None of the values below was calculated or measured; each is a machine-learned estimate of what the named method would yield. Some random noise has been added.

The ML-predicted HSE06 value of the interstitial trapping energy for the complex formed when interstitial W joins a vacancy decorated with four Ge on adjacent substitutional sites in silicon (remark: all defects neutral) is 2.7 eV.
For Si containing an extra Ni atom between lattice sites attached to a complex of one vacancy and four P on adjoining lattice sites, we find the ML-predicted HSE06 incremental binding energy (separate cluster and interstitial minus the combined complex, all neutral) to be 2.9 eV.
Q: What is the ML-predicted HSE06 pairwise binding energy for the Se_Si substitutional defect in the first coordination shell of one Ti atom in place of a host Si atom in Si (Fd-3m) (remark: all defects neutral)? A: 1.7 eV.
For Ag on a host lattice site immediately neighbouring In substituting for Si in Si, the binding energy (drop in energy from two distant neutral defects to one neutral pair) expected from ML-predicted HSE06 is 1.0 eV.
Within ML-predicted HSE06, the pair binding energy (energy of the isolated neutral defects minus that of the neutral pair) for interstitial O with an extra Al atom between lattice sites as its nearest neighbour in germanium comes to 1.44 eV.
The ML-predicted HSE06 value of the interstitial detachment energy (cost of moving the added interstitial far from the cluster, all species neutral) for a single vanadium interstitial trapped by a complex of one vacancy and four In on adjoining lattice sites in Si (Fd-3m) is 1.4 eV.
